Predictions of a model fitted to DFT for materials that may not exist (not calculations).

| Compound | Space group | Theory | Remark | Result |
|---|---|---|---|---|
| Cd (10-10)–1L HfS2 interface | - | ML-r2SCAN+rVV10 with HSE06 band edges | this method failed a lab check | electron Schottky barrier 0.25 eV |
| PdPt7Ti4 | P3m1 | ML-DFT (r2SCAN) | - | estimated E_gap 0.00 eV |
| Al0.0625Ga0.9375As0.6875P0.3125/Ge interface on a (001) In0.25Ga0.75As substrate | - | ML-HSE06 + SOC | this method failed a lab check | conduction band offset ΔEc (positive if lower in Al0.0625Ga0.9375As0.6875P0.3125) -0.22 eV |
| Hf12Ni2Sb5Ti2 | I-4m2 | ML-DFT (r2SCAN) | - | elastic shear modulus 64 GPa |